Estimated by a model fitted to DFT

With ML-estimated r2SCAN+rVV10, we obtain for a cubic YH2(111)/cubic NdZn(110) stack a work of interfacial separation of 1.5 J m-2.
Calculations on a tetragonal Ba2Nb5O9(001)/monoclinic Ga2O3(100) stack with ML-estimated r2SCAN+rVV10 (remark: this method failed a lab check: work of separation) yield a work of interfacial separation of 1.7 J m-2.
With ML-estimated r2SCAN+rVV10, we obtain for a rhombohedral Al2O3(01-12)/monoclinic ScTaO4(110) stack a work of interfacial separation of 1.5 J m-2.
With ML-estimated r2SCAN+rVV10, we obtain for R-3m PdCoO2(01-15) on P4/mmm CoPt(101) a work of interfacial separation of 2.1 J m-2.